Estimates, from a fitted model

# ML-estimated static dielectric constant; ML-estimated Debye temperature Θ_D [K]; ML-estimated ion-clamped dielectric constant
WZnCa2O6 22.8 436 4.25
PbSn0.62Ti0.38O3 629 313 6.0
ZnLiF3 9.4 464 2.11
LaSr2SbO6 17.8 417 3.77
Ag2S2O7 9.7 237 2.87
Li2.1K0.9SbB0.059O4.089 8.9 432 2.91
MnSc2SO6 11.8 454 3.44
BaO6PbSn2 25.6 449 4.66